# Output of a DFT surrogate for known or invented materials (not simulated directly)

[ML-r2SCAN+rVV10 with HSE06 band edges] As2Te3(001) [C2/m]/HgCdTe2(001) [P-4m2] [zincblende (100)] heterojunction: barrier height for holes going from As2Te3 to HgCdTe2 = 0.1 eV